Note: every value here is a machine-learned estimate of the named method's result; none was calculated or measured. Some random noise has been added.

The ML-predicted HSE06 functional places the binding energy (positive if they attract) (between neutral defects) for C on Si's site next to Se on Si's site in zinc-blende SiGe (F-43m, an ordered alloy) at 0.6 eV.
If you need the association energy (neutral defects, isolated defects minus complex) for the Cl_Ge-Pd_i complex in Ge, ML-predicted HSE06 gives 1.88 eV.
If ML-predicted HSE06 is used for H on Si's site next to Mn on Si's site in zinc-blende SiGe (F-43m, an ordered alloy), the resulting pair binding energy (positive means attraction) for neutral defects is about 0.8 eV.
What does ML-predicted HSE06 give for the sequential binding energy (energy with which the preformed neutral cluster holds one further neutral interstitial) of a single Pd interstitial added to a dopant-vacancy complex of composition As2V in diamond cubic Si (Fd-3m)? 3.32 eV.
Estimated vacancy-dopant cluster binding energy (amount by which the neutral cluster lies below all its isolated neutral parts) for a vacancy with one Se and three Ge on neighbouring lattice sites in diamond cubic Si (ML-predicted HSE06): 4.16 eV.
Here the trap binding energy (last interstitial only, all species neutral, positive if trapped) for one Ta atom in an interstitial position bound to a vacancy with three B on neighbouring lattice sites in diamond-cubic Ge (Fd-3m) is given by ML-predicted HSE06 as 5.3 eV.
For a cluster of four C substituted next to a vacancy in diamond-cubic Ge (Fd-3m) (remark: all defects neutral), the cumulative binding energy at the ML-predicted HSE06 level of theory is 1.0 eV.
With ML-predicted HSE06, the vacancy-dopant cluster binding energy (amount by which the neutral cluster lies below all its isolated neutral parts) for the dopant-decorated vacancy SnB3V in diamond cubic Si (Fd-3m) is 2.8 eV.
ML-predicted HSE06 | the iron-tin pair (FeGe–SnSi) in zinc-blende SiGe (an ordered alloy) | binding energy (positive if they attract) (between neutral defects) | -0.01 eV
The predicted binding energy (positive if they attract) (between neutral defects) for the In–Al complex (In_Ge–Al_Ge) in Ge, using ML-predicted HSE06, is about 0.2 eV.
